Machine-learning estimates, not calculations

Formula & Theory & Remark & Result \\
\hline
SrGa4 (103) (I4/mmm) with a Ti3InN (100) (Pm-3m) overlayer & ML-predicted r²SCAN+rVV10 & - & ideal work of separation (W_sep) 2.2 J/m2 \\
NaF (100) (Fm-3m) with a Co2MnGe (100) (Fm-3m) overlayer & ML-predicted r²SCAN+rVV10 & this method failed a lab check: work of separation & ideal work of separation (W_sep) 0.6 J/m2 \\
Zr5Ge3 (10-10) (P63/mcm) with a ScPd3 (100) (Pm-3m) overlayer & ML-predicted r²SCAN+rVV10 & - & ideal work of separation (W_sep) 4 J/m2 \\
ZrO2 (100) (P42/nmc) with a C (100) (Fd-3m) overlayer & ML-predicted r²SCAN+rVV10 & - & ideal work of separation (W_sep) 1.5 J/m2 \\
CoAl(110) on B-ended Ta2B(001) (CuAl2 structure) & ML-predicted r²SCAN+rVV10 & this method has passed no lab check, and failed one on pairs that react & separation work 4.2 J/m2 \\
SiO2 (110) (I-42d) with a MgTe2 (100) (Pa-3) overlayer & ML-predicted r²SCAN+rVV10 & - & ideal work of separation (W_sep) 1.3 J/m2 \\
ZrN (100) (Fm-3m) with a TmMg (100) (Pm-3m) overlayer & ML-predicted r²SCAN+rVV10 & - & ideal work of separation (W_sep) 2.2 J/m2 \\
Ti2O (0001) (P-3m1) with a Sc5Si3 (0001) (P63/mcm) overlayer & ML-predicted r²SCAN+rVV10 & - & ideal work of separation (W_sep) 3.7 J/m2 \\
BP (111)B (F-43m) with a MgB2 (0001) (P6/mmm) overlayer & ML-predicted r²SCAN+rVV10 & this method failed a lab check: work of separation & ideal work of separation (W_sep) 2.8 J/m2 \\
RbN3 (001) (I4/mcm) with a CuRhO2 (01-12) (R-3m) overlayer & ML-predicted r²SCAN+rVV10 & - & ideal work of separation (W_sep) 0.9 J/m2 \\
Mo3Si (111) (Pm-3n) with a NiSb (0001) (P63/mmc) overlayer & ML-predicted r²SCAN+rVV10 & - & ideal work of separation (W_sep) 4.8 J/m2 \\
I-4 Ni3P(110) on Fm-3m NbC(100) & ML-predicted r²SCAN+rVV10 & - & ideal work of separation (W_sep) 2.3 J/m2 \\
Al5C3N (0001) (P63/mmc) with a BaPdS2 (010) (Cmcm) overlayer & ML-predicted r²SCAN+rVV10 & - & ideal work of separation (W_sep) 0.8 J/m2 \\
P4132 Mo3Al2C(110) on R-3c AlF3(10-14) & ML-predicted r²SCAN+rVV10 & this method failed a lab check: work of separation & ideal work of separation (W_sep) 1.1 J/m2 \\
Bi2O2Se (101) (I4/mmm) with a Tm2O2S (0001) (P-3m1) overlayer & ML-predicted r²SCAN+rVV10 & - & ideal work of separation (W_sep) 0.6 J/m2 \\
Pm-3m SrTl(111) on Pm-3m NbO(100) & ML-predicted r²SCAN+rVV10 & - & ideal work of separation (W_sep) 1.9 J/m2 \\
Cu3Sn (021) (Pmmn) with a LaGa2 (0001) (P6/mmm) overlayer & ML-predicted r²SCAN+rVV10 & - & ideal work of separation (W_sep) 2.4 J/m2 \\
Pm-3m ScAl3(111) on P-3m1 Sb2Te(0001) & ML-predicted r²SCAN+rVV10 & - & ideal work of separation (W_sep) 0.9 J/m2 \\
Fm-3m TaN(100) on P4132 Nb3Al2C(100) & ML-predicted r²SCAN+rVV10 & - & ideal work of separation (W_sep) 3.9 J/m2 \\
Fm-3m Co2MnGe(110) on P21/c LaTaO4(100) & ML-predicted r²SCAN+rVV10 & this method failed a lab check: work of separation & ideal work of separation (W_sep) 1.3 J/m2 \\
AlP (111)A (F-43m) with a BaMg2P2 (0001) (P-3m1) overlayer & ML-predicted r²SCAN+rVV10 & - & ideal work of separation (W_sep) 1.3 J/m2 \\
Co2MnGa (100) (Fm-3m) with a MoO2 (100) (P42/mnm) overlayer & ML-predicted r²SCAN+rVV10 & - & ideal work of separation (W_sep) 2.6 J/m2 \\
Cu3Au(111) on Al2O3(0001) (corundum structure) & ML-predicted r²SCAN+rVV10 & this method failed a lab check: a work of adhesion's change between two substrates & separation work 1.3 J/m2 \\
interface between Sn (100) and MnP-structured NiSi (011) & ML-predicted r²SCAN+rVV10 & this method has passed no lab check, and failed one on pairs that react & separation work 1.8 J/m2 \\